1. rhombohedral Na$_{16}$Ca$_{3}$Te$_{8}$ in R-3m: ML-r2SCAN+rVV10 G 8.1 GPa
2. monoclinic AlC$_{4}$N$_{2}$H$_{4}$Cl$_{3}$ in C2/c: ML-r2SCAN+rVV10 G 7.1 GPa
3. tetragonal LiTiNb$_{2}$O$_{6}$ in P4$_{2}$/mnm: ML-r²SCAN G 91 GPa
4. Li31MnO8SeF15 in P2: ML-r²SCAN G 45.8 GPa
5. monoclinic Mo$_{4}$CuGe in C2/c: ML-r²SCAN G 107 GPa
6. hexagonal ordered Ca$_{0.5}$Ba$_{1.5}$Ga in P6$_{3}$/mmc: ML-r²SCAN G 9.4 GPa
7. tetragonal TiMnGeCO$_{6}$ in P4/mmm: ML-r2SCAN+U G 83 GPa
8. cubic Ba$_{2}$GaMoO$_{6}$ in P23: ML-r2SCAN+U G 70 GPa
9. monoclinic K$_{6}$AlVO$_{6}$ in C2: ML-r²SCAN G 17.6 GPa
10. Ra2InNbO6 in Fm-3m: ML-r²SCAN G 84 GPa
11. CuSb2Te4 in P2/m: ML-r2SCAN+rVV10 G 16.6 GPa
12. La5YVNi2Pb in P-3m1: ML-r²SCAN G 20.2 GPa